Estimated by a model fitted to DFT

Within ML-estimated HSE06, F at a site normally held by O immediately neighbouring one Be atom in an interstitial position in litharge-type SnO (remark: shallow levels aren't counted) is found to have a transition level below conduction band (+3/+1) of 0.07 eV.
A complex of a V_N vacancy and an O interstitial in wurtzite GaN was studied in ML-estimated HSE06 (remark: shallow levels aren't counted), where its +1/-1 level below the conduction band minimum equals 1.12 eV.
Within surrogate HSE06, the Mg_Al substitutional defect and As at a site normally held by N side by side in wurtzite AlN (remark: shallow levels aren't counted) is found to have a E_C − ε(0/-1) of 3.33 eV.
A complex of substitutional Co on the Ge sublattice and a vacant Ge site in zinc-blende SiGe (F-43m) (an ordered alloy) was studied in surrogate HSE06 (remark: shallow levels aren't counted), where its E_C − ε(-1/-2) equals 0.28 eV.
A defect pair of an interstitial vanadium atom and an interstitial vanadium atom in diamond cubic Si (No. 227) was studied in ML-estimated DFT-HSE06 (remark: shallow levels aren't counted), where its E_CBM - E(+2/+1) equals 0.72 eV.
Si in place of one Mo atom beside a C atom occupying a S site in 2H-MoS2 was studied in ML-HSE06 (remark: shallow levels aren't counted), where its CBM-referenced depth of ε(-1/-2) equals 0.49 eV.
A complex of one N atom in an interstitial position and one W atom in place of a host Ca atom at nearest-neighbour separation in fluorite CaF2 was studied in ML-estimated HSE06 (remark: shallow levels aren't counted), where its ε(+3/+2) measured down from the conduction band edge equals 6.99 eV.
Within ML-HSE06, the Zn_Y-Co_i complex in bixbyite Y2O3 (remark: shallow levels aren't counted) is found to have a +2/+1 transition level relative to the CBM (downward) of 4.42 eV.
The N_B-Ti_B pair in bulk hexagonal BN was studied in ML-estimated HSE06 (remark: shallow levels aren't counted), where its transition level below conduction band (+1/0) equals 2.84 eV.
Within surrogate HSE06, the nearest-neighbour configuration of Mo on the B sublattice and a single Cr interstitial in cubic BAs (F-43m) (remark: shallow levels aren't counted) is found to have a distance of the +3/+2 level below the conduction band of 1.72 eV.
Within ML-HSE06, W on the Hf site beside a Si_O substitution in monoclinic HfO2 (remark: shallow levels aren't counted) is found to have a +6/+4 thermodynamic level below the CBM of 3.62 eV.
Within ML-estimated HSE06, N substituting for O paired with an Y_Si substitution in α-quartz SiO2 (remark: shallow levels aren't counted) is found to have a -1/-2 transition level relative to the CBM (downward) of 2.45 eV.
The C_i defect with the Y_Ga substitutional defect as its nearest neighbour in zinc-blende GaAs was studied in ML-predicted HSE06 (remark: shallow levels aren't counted), where its charge transition level (0/-1) below the conduction band minimum equals 0.25 eV.
Calcium replacing a zirconium atom next to an extra, interstitial chlorine atom in m-ZrO2 was studied in surrogate HSE06 (remark: shallow levels aren't counted), where its transition level below conduction band (-2/-3) equals 1.22 eV.
The Br_O-H_i complex in rutile TiO2 was studied in ML-estimated HSE06 (remark: shallow levels aren't counted), where its depth of the +2/+1 level below the CBM equals 0.13 eV.
Sc replacing a Si atom next to substitutional Zn on the Si sublattice in β-Si3N4 was studied in ML-predicted HSE06 (remark: shallow levels aren't counted), where its ε(0/-1) measured down from the conduction band edge equals 5.06 eV.
Within ML-predicted HSE06, a vacancy on the Sb sublattice paired with substitutional La on the Ga site at nearest-neighbour distance in zinc-blende GaSb (F-43m) (remark: shallow levels aren't counted) is found to have a charge transition level (+1/-1) below the conduction band minimum of 0.4 eV.
Within estimated HSE06, the Sc_La substitutional defect adjacent to a single B atom replacing La in A-type La2O3 (remark: shallow levels aren't counted) is found to have a transition level below conduction band (-3/-4) of 0.08 eV.
Within estimated HSE06, a nearest-neighbor pair of a missing lanthanum atom and a Na_La substitution in rhombohedral LaAlO3 (R-3c) (remark: shallow levels aren't counted) is found to have a -4/-5 level below the conduction band minimum of 3.96 eV.
Within surrogate HSE06, the nearest-neighbour pair of the Cl interstitial and C at an interstitial site in rutile SnO2 (P42/mnm) (remark: shallow levels aren't counted) is found to have a E_C − ε(+3/+1) of 0.89 eV.
Aluminum on the hafnium site paired with a bromine atom occupying an oxygen site in Hf0.5Zr0.5O2 in hafnia's polar orthorhombic form, with Hf and Zr in alternate (001) planes was studied in surrogate HSE06 (remark: shallow levels aren't counted), where its energy of the +3/+2 transition below the conduction band bottom equals 4.92 eV.
The C_Al-Cu_i pair in α-Al2O3 (R-3c) was studied in surrogate HSE06 (remark: shallow levels aren't counted), where its charge transition level (+4/+3) below the conduction band minimum equals 7.6 eV.
Within ML-predicted HSE06, boron on the zinc site next to an iron atom at an interstitial site in zinc-blende ZnSe (remark: shallow levels aren't counted) is found to have a ε(0/-1) measured down from the conduction band edge of 0.07 eV.
The Sb_Ge-K_i complex in germanium was studied in ML-predicted HSE06 (remark: shallow levels aren't counted), where its charge transition level (+2/0) below the conduction band minimum equals 0.09 eV.
The Ni_Ga-Co_i pair in β-Ga2O3 (C2/m) was studied in surrogate HSE06 (remark: shallow levels aren't counted), where its depth of the +2/+1 level below the CBM equals 3.48 eV.
Within surrogate hybrid DFT (HSE06), silicon replacing phosphorus next to vanadium at an interstitial site in cubic GaP (remark: shallow levels aren't counted) is found to have a (1-/0) thermodynamic transition level below the conduction band edge of 0.12 eV.
Within estimated HSE06, Mn on Ga's site next to W on Ga's site in crystalline InGaZnO4, with Ga and Zn ordered in rows (remark: shallow levels aren't counted) is found to have a ε(+4/+3) measured down from the conduction band edge of 2.8 eV.
Within ML-HSE06, the Sn_C-Na_i complex in diamond (remark: shallow levels aren't counted) is found to have a CBM-referenced depth of ε(+1/-1) of 0.21 eV.
Within ML-estimated HSE06, an extra H atom between lattice sites immediately neighbouring C substituting for O in ZrSiO4 (I41/amd) (remark: shallow levels aren't counted) is found to have a +3/+1 level below the conduction band minimum of 4.04 eV.
Within ML-predicted HSE06, La on Si's site next to Sb on Si's site in sinoite (Si2N2O) (remark: shallow levels aren't counted) is found to have a depth of the +2/+1 level below the CBM of 6.22 eV.